Estimates, from a fitted model

Chapter 3 focuses on Bi1 Gd1 Li2 O12 Si4, with an ML-estimated static dielectric constant of 9.6.
# ML-estimated static dielectric constant of La2 O5 S2 Ti2: 35